Surrogate-model predictions

ML-HSE06 gives a pair made of a Ni interstitial and a Hf monovacancy in baddeleyite-type HfO2 (remark: shallow levels aren't counted) a (2+/+) level relative to the valence band maximum of 0.94 eV.